Surrogate-model predictions

Calculations on diiridium phosphide (110) [Fm-3m] on CaGa2As2(11-20) [R-3m] with surrogate r2SCAN+rVV10 (remark: this method failed a lab check: work of separation) yield a work of separation of 2.39 J/m².
Calculations on molybdenum phosphide (10-11) [P-6m2] on molybdenum(100) [Im-3m] with surrogate r2SCAN+rVV10 yield a work of separation of 4.51 J/m².